Estimates from a network trained on simulations

amorphous Ba51Ti42Si7 oxide; ML-r2SCAN+rVV10 (remark: a learned potential made the glass); elastic modulus 55 GPa